Approximate values: calculated results with some random noise added.

When a Σ11(113) CSL boundary in Cu missing the atom with the most free volume and with S in place of the atom with the least (base cell ×2) is treated with approximate r2SCAN (Ansatz, relaxing), the ΔE_seg per defect is -0.41 eV.
Applied to a Σ17(530) grain boundary in Mo with C in hole 1, approximate r²SCAN gives the ΔE_seg per defect as -2.3 eV.
For a (10-12) grain boundary in ruthenium doped interstitially with sulfur at position 2, the ΔE_seg per defect expected from approximate HSE06 (Ansatz, on a learned potential's structure, coarse mesh) is about -1.42 eV.
For Rh Σ9(221) GB + B_i (site 1) + O_i (site 2) + S_i (site 3), approximate r²SCAN gives the ΔE_seg per defect as about -1.10 eV.
The approximate r²SCAN data give the ΔE_seg per defect for a Σ = 3 (112) boundary in molybdenum with carbon occupying interstice 2 and the host atom removed from the crowded site (2-fold cell) as about -1.3 eV.
With approximate r²SCAN, the ΔE_seg per defect for a (11-21) grain boundary in ruthenium doped interstitially with carbon at position 1 is -0.45 eV.
The short answer is that the approximate r²SCAN ΔE_seg per defect for a Σ5(210) grain boundary in Cu with O at interstitial site 2 (2-fold supercell) is about -0.9 eV.
When a Σ11(113) grain boundary in Ir with H in hole 1 and H in hole 2 and Si for its roomy atom and Si for its tight atom, in a 2-fold cell is treated with approximate LDA (Quantum ESPRESSO, on a learned potential's structure), the ΔE_seg per defect is about -0.15 eV.
For a Σ11(113) grain boundary in rhodium with silicon replacing the host atom at the small-volume site, the approximate r2SCAN (VASP, on a learned potential's structure, coarse mesh) ΔE_seg per defect is about -0.20 eV.
Next is a Σ5(210) grain boundary in Ir with substitutional Cl at the loose site, where approximate r2SCAN (Ansatz, on a learned potential's structure, grain ang: 14, mesh ang: 24, relaxed ang: 10) puts the ΔE_seg per defect at about -2.2 eV.
Question: For a Σ3(111) grain boundary in Cu with O in hole 1, in a 2-fold cell, what is the ΔE_seg per defect in approximate r²SCAN? Answer: about -0.53 eV.
Question: For a (10-14) grain boundary in Ru, second form, with O in hole 2 and C in hole 3 and C for its tight atom, what is the ΔE_seg per defect in approximate r2SCAN (Ansatz, on a learned potential's structure, mesh ang: 32)? Answer: about -1.0 eV.
Entry for a Σ3(112) grain boundary in Mo with S in hole 1: approximate LDA (Quantum ESPRESSO, on a learned potential's structure, mesh ang: 31) ΔE_seg per defect = -1.05 eV.
In this work, the ΔE_seg per defect for the molybdenum Σ5(310) boundary with an interstitial carbon impurity at site #1 at the approximate r2SCAN (VASP, on a learned potential's structure, cutoff ev: 450, mesh ang: 32, semicore: True) level is -2.16 eV.
For the ΔE_seg per defect for the W Σ9(114) grain boundary (structure 2) with substitutional Cl at the loose site, the approximate r2SCAN (Ansatz, on a learned potential's structure, mesh ang: 32, spin orbit: True) value is -2.60 eV.
Approximate r2SCAN (Ansatz, on a learned potential's structure, coarse mesh) puts the ΔE_seg per defect for a Σ5(210) rhodium grain boundary with sulfur segregated to interstitial site 1 and silicon to the compressed substitutional site at -0.7 eV.
